Formula & Method & Remark & per-atom formation energy [eV per atom] \\
\hline
glassy Si-Sr-Mg-O-N (cation ratio Si:Sr:Mg = 48:38:14, N/(N+O) = 0.23) & ML-DFT-r2SCAN & a learned potential made the glass & -2.65 \\
glassy Ge–Si–Se (10 at.% Ge, 27 at.% Si and 63 at.% Se) & ML-r²SCAN+D3 & a learned potential made the glass & -0.33 \\
amorphous Te24As4Si7Se65 & ML-r²SCAN+D3 & a learned potential made the glass & -0.04 \\
glassy Si-La-O-N (cation ratio Si:La = 84:16, N/(N+O) = 0.21) & ML-DFT-r2SCAN & a learned potential made the glass & -2.59 \\